Neural-network predictions

compound	symmetry	system	functional	remark	result
monoclinic Ga₁₂Zn₈Se₁₅S₁₁	P2/c	-	ML-r2SCAN	-	shear modulus 23.7 GPa
Se₂₇Te₇₃ glass	-	-	ML-r2SCAN+rVV10	a learned potential made the glass	formation energy 0.11 eV/atom
HoVSn	P4/nmm	(001) surface	ML-r2SCAN	-	work function 2.84 eV
cubic TiTlLi₃S₄	P4̄3m	(211) surface	ML-r2SCAN+rVV10	-	surface energy 0.45 J/m2